Neural-network predictions (not calculations)

Calculations on La3Pt2P4 (C2/m) with ML-r2SCAN yield a mean interband ε2 from 800 to 2500 nm of 20.0.
With ML-r2SCAN, we obtain for MgPdIn (#62) a reflectance (650 nm) of 68.5 %.